ML-r2SCAN gives a film of crystalline Re on a-HfSiO4 (remark: a learned potential made the glass) a unrelaxed work of separation of 1.24 J/m².